## rhombohedral MoS<sub>2</sub>(0001) deposited on monoclinic Ga<sub>2</sub>O<sub>3</sub>(100)
ML-r2SCAN+rVV10 with HSE06 band edges results
valence band offset ΔE<sub>v</sub> (positive if lower in Ga<sub>2</sub>O<sub>3</sub>): 2.35 eV

## a-Y<sub>0.6</sub>P<sub>0.4</sub>O<sub>1.9</sub>/4H-SiC interface
ML-r2SCAN with hybrid band edges results
remark: a learned potential made the glass; this method failed a lab check
conduction band offset ΔE<sub>c</sub> (positive if lower in 4H-SiC): 2.06 eV

## CSc<sub>4</sub>Sn<sub>2</sub> (I4/mmm, No. 139)
ML-DFT-HSE06 results
estimated E<sub>gap</sub>: 0.00 eV

## La–Si–Sc–Ga–O glass (24.5 at.% La, 8.4 at.% Si, 3.1 at.% Sc, 2.3 at.% Ga and 61.7 at.% O)
ML-DFT-r2SCAN results
remark: a learned potential made the glass
E<sub>form</sub>: -3.45 eV per atom

## thorium monocarbide (ThC) (C2/m, No. 12)
ML-r2SCAN, quasi-harmonic to first order results
mean linear thermal expansion coefficient at 300 K from r2SCAN: 7.4 ×10⁻⁶ K⁻¹

## AuSc<sub>5</sub>Sr<sub>4</sub> (Amm2, No. 38)
ML-DFT-r2SCAN results
formation energy from the elements: -0.05 eV per atom

## In<sub>0.8125</sub>Al<sub>0.1875</sub>P<sub>0.8125</sub>Sb<sub>0.1875</sub>/InP heterostructure on a (001) GaP substrate
ML-HSE06 + SOC results
remark: this method failed a lab check
valence band offset ΔE<sub>v</sub> (positive if lower in InP): 0.46 eV

## pyrochlore indium germanate, Al<sub>In</sub> defect
ML-DFT-HSE06 results
remark: further charges may be stable
E(+/0) - E<sub>VBM</sub>: 0.57 eV

## S<sub>6</sub>Si<sub>4</sub>SnTe<sub>6</sub>Ti (P2, No. 3), Va<sub>Sn</sub><sup>0</sup> defect, Sn-rich growth conditions
ML-r2SCAN+rVV10 results
defect formation enthalpy ΔH<sub>f</sub>: 2.13 eV

## Ag2GeSe2S (Cmc21), Ag vacancy
ML-DFT-HSE06 results
remark: further charges may be stable
E(0/-) - E<sub>VBM</sub>: 0.09 eV

## (21-30)-oriented Ga<sub>3</sub>NiZr<sub>2</sub> surface (P6<sub>3</sub>/mmc, No. 194)
ML-DFT-r2SCAN results
surface energy σ: 1.74 J m-2

## W/Ga<sub>2</sub>AsP(001) Schottky contact
ML-DFT-r2SCAN results
interface energy: 1.90 J m-2